Note: every value here is a machine-learned estimate of the named method's result; none was calculated or measured. Some random noise has been added.

In ML-estimated r2SCAN, the interfacial segregation energy associated with the CuSe2/Ge(111) heterointerface hosting N on the Ge sublattice (remark: an idealized interface) is -0.98 eV.
ML-estimated HSE06 full dissociation energy (cost of separating the cluster into a vacancy and individual dopants, all neutral) for the Te4V cluster in germanium: 9.13 eV.
Based on ML-estimated HSE06, the pair binding strength (energy by which the neutral pair lies below its separate neutral constituents) for F at an interstitial site immediately neighbouring substitutional vanadium in Ge is estimated at about 1.72 eV.
ML-estimated r2SCAN predicts the segregation energy (energy change on moving the dopant from inside the semiconductor to its most stable interface site) for an interstitial Cr atom at the plane of contact between amorphous Ga2O3 and Si(001) (remark: an idealized interface; a learned potential made the glass) to be 0.1 eV.
For a system consisting of the Cu(111)-on-Ga2O3(100) (β-gallia structure) interface carrying 7.6e14 O atoms per square centimetre (remark: not checked against measurements), the ML-estimated r2SCAN film-substrate work of separation (including relaxation, with the impurity remaining on the surface where it is more stable) is about 0.7 J/m².
The short answer is that the ML-estimated HSE06 binding energy (separated minus paired, all defects neutral) for substitutional Mg on the Hf site as a nearest neighbour of the F interstitial in Hf0.5Zr0.5O2 in hafnia's polar orthorhombic form, with Hf and Zr in alternate (001) planes is 0.5 eV.
We consider Ta(110)/MoSi-ended Mo3Si(001) (A15 structure) with 9.5e14 atoms/cm² of Cl between film and substrate (remark: this method has passed no lab check, and failed one on pairs that react), for which the ML-estimated r2SCAN+rVV10 work of separation after relaxation is 0.5 J/m².
The short answer is that the ML-estimated r2SCAN segregation energy (energy change on moving the dopant from inside the semiconductor to its most stable interface site) for the Zn_i defect at the junction of In and SiGe(001) (remark: an idealized interface) is -2.00 eV.
In ML-estimated r2SCAN, the work of separation after relaxation associated with an interface holding a sheet density of 5.3e14 C atoms per cm² between Bi(0001) and WO3(-101) (monoclinic tungsten trioxide structure) (remark: not checked against measurements) is 0.0 J/m².
The ML-estimated r2SCAN value of the relaxed separation work for TiN(001)/polar orthorhombic hafnia-type HfO2(100) with 4.7 C atoms per square nanometre between film and substrate (remark: not checked against measurements) is 1.2 J/m².
The table lists the ML-estimated r2SCAN best-site segregation energy for the As-on-Si substitution located at the Si(111)/Y2In boundary (remark: an idealized interface) as -1.9 eV.
ML-estimated r2SCAN+rVV10 puts the interfacial work of separation (both surfaces relaxed, impurity retained by the one that binds it more strongly) for Pd2Si(0001) (Fe2P structure) covered first with O at an areal density of 9.0 nm^-2 and then with Tl(0001) (remark: this method has passed no lab check, and failed one on pairs that react) at about 1.0 J/m2.
The ML-estimated r2SCAN+rVV10 result for the relaxed work of adhesion of AgMg(110)/Mg-ended MgB2(0001) (aluminium diboride structure) with 6.7 S atoms per square nanometre between film and substrate (remark: this method has passed no lab check, and failed one on pairs that react) is 1.4 J/m2.
Based on ML-estimated HSE06, the binding energy (drop in energy from two distant neutral defects to one neutral pair) for the first-neighbour pair formed by Si on the Sb sublattice and an extra Pt atom between lattice sites in GaSb is estimated at 0.93 eV.
ML-estimated HSE06 predicts the pair binding strength (energy by which the neutral pair lies below its separate neutral constituents) for one S atom in place of a host N atom immediately neighbouring Cr at a site normally held by Al in AlN to be 1.3 eV.
